Surrogate-model predictions for known or invented materials:

Calculations on Ac vacancy diffusion in Ac2SnCl2 [P-3m1] (ion charge: 1, path: the easiest) with ML-HSE06 on a learned potential's paths yield a migration barrier of 1.50 eV.

With ML-r2SCAN+rVV10 on a learned potential's paths, we obtain for La interstitial migration in La8Sn5As [I-4] (path: the easiest) a migration barrier of 0.69 eV.